Formula  Symmetry  Case  Method  Remark  Result
a-SiO2/a-HfO2 (oxide layer: 75% Bi + 25% Ga)  -  -  ML-r2SCAN  a learned potential made the glass; this method failed a lab check; the HfO2 is largely crystalline  ΔVth -0.571 V
tetragonal Sr2MgTeO6  -  point defect Sn_Te  ML-r2SCAN with HSE06 band edges  further charges may be stable  acceptor level (-1/0) above Ev 1.07 eV
CaAl2Sb2O7  R32  -  ML-HSE06  -  predicted band gap 4.38 eV
Ca4As2O  I4/mmm  -  ML-r2SCAN  -  static dielectric constant ε0 25.7